{"formula": "Si0.58Al0.27Sc0.15O1.05N0.49 glass", "xc": "an ML model of a learned potential", "ρ [g/cm³]": 2.86}
{"formula": "P42/mnm Bi2MgO6(110) on P42/mnm SnO2(100)", "xc": "ML-r²SCAN+rVV10 with HSE06 band edges", "valence band offset ΔE_v (positive if lower in SnO2) [eV]": 0.08}
{"formula": "Ga0.75In0.25As/AlSb heterojunction, pseudomorphic on In0.5625Al0.4375P(001)", "xc": "ML-HSE06+SOC", "remark": "this method failed a lab check", "conduction band offset ΔE_c (positive if lower in In0.25Ga0.75As) [eV]": 0.37}
{"formula": "CsLi2ErI6", "sg": "C2", "xc": "ML-r²SCAN+rVV10", "remark": "without LO-TO splitting", "ω_max(Γ) [cm^-1]": 241}
{"formula": "trigonal RbSrUCl6", "sg": "#163", "xc": "ML-r²SCAN+U+rVV10", "predicted bandgap energy [eV]": 2.57}
{"formula": "(110)-oriented tetragonal CuCa2GaS4 surface", "sg": "#82", "xc": "ML-r2SCAN", "surface energy [J m⁻²]": 0.55}
{"formula": "crystalline HfWN2–HfO2 interface", "xc": "ML-r2SCAN", "remark": "a learned potential made the glass; this method failed a lab check", "effective workfunction Φ_eff [eV]": 4.41}
{"formula": "film of CdO(100) (Fm-3m) on BaTe(100) (Fm-3m)", "xc": "ML-r²SCAN+rVV10 with HSE06 band edges", "valence band offset ΔE_v (positive if lower in BaTe) [eV]": -0.98}
{"formula": "Rb3LuV2O8", "sg": "P-3m1", "case": "at 300 K", "xc": "ML-r2SCAN", "isotopically pure lattice thermal conductivity [W/(m K)]": 1.05}
{"formula": "amorphous Si88B9Al3 oxide", "xc": "ML-r2SCAN", "remark": "a learned potential made the glass", "ε(0)": 3.76}
{"formula": "Sb21Te52Se27 glass (at.%)", "xc": "ML-r²SCAN+rVV10", "remark": "a learned potential made the glass", "E-modulus [GPa]": 19.8}
{"formula": "tetragonal KSr(NO2)3", "sg": "#86", "xc": "ML-r2SCAN", "static dielectric constant": 5.92}
{"formula": "monoclinic LiAgGa2O4", "sg": "#7", "xc": "ML-r2SCAN", "formation energy per atom [eV per atom]": -1.77}
{"formula": "InP0.25As0.75/In0.25Al0.625Ga0.125As0.375Sb0.625 heterojunction, pseudomorphic on AlSb(001)", "xc": "ML-HSE06+SOC", "remark": "this method failed a lab check", "valence band offset ΔE_v (positive if lower in In0.25Al0.625Ga0.125As0.375Sb0.625) [eV]": -0.21}
{"formula": "cubic NbNi4Ag", "sg": "#216", "xc": "ML-r2SCAN", "unscreened plasma frequency [eV]": 2.89}
{"formula": "β-Ga1.75In0.25O3/β-In0.5Al0.5GaO3 heterojunction, pseudomorphic on β-Al0.75Ga1.25O3(010)", "xc": "an ML model of a dielectric-dependent hybrid+SOC", "remark": "this method failed a lab check", "valence band offset ΔE_v (positive if lower in β-Al0.5In0.5GaO3) [eV]": -0.26}